Approximate values: calculated results with some random noise added.

The predicted single-vacancy formation energy for diffusion of titanium-site nickel via titanium vacancies in titanium (P6₃/mmc, #194, hcp), using approximate r²SCAN, is 2.53 eV.
For diffusion of silver-site vanadium via silver vacancies in metallic silver (Fm3̄m, #225, fcc), the approximate r²SCAN migration barrier in all three dimensions is 0.62 eV.
Applied to R3̄m AgScO₂(011̄2)/P4₂/mnm GeO₂(100), approximate r2SCAN+rVV10 gives the ideal work of separation as about 0.46 J/m2.
For the GB segregation energy at the energetically preferred site for Ir in Cu at 750 K, the approximate r²SCAN value is 0.0 eV.
Modelling a Tl/O-terminated diamond(111) Schottky junction (remark: this method failed its lab check) with approximate r2SCAN with HSE06 band edges, one finds that the Schottky barrier height for holes is about 1.73 eV.
Applied to Ge_Zr-Nb_Zr in baddeleyite (zirconium(IV) oxide), approximate HSE06 gives the complex binding energy for Ge_Zr• + Nb_Zr• → (Ge_Zr-Nb_Zr)•• (energy cost of separating the pair) as 0.27 eV.
With approximate r²SCAN, the highest saddle-point energy for solute jumps for Mo migration by the vacancy mechanism in Ta (Im-3m, bcc, on Ta's site, paired with a vacancy of Ta) is 1.67 eV.
